Estimates for ideal, clean interfaces

## cubic Ta3Al2C(100)/orthorhombic NiSi(001) interface
ML-predicted r²SCAN+rVV10 results
work of separation per unit area: 3.9 J/m2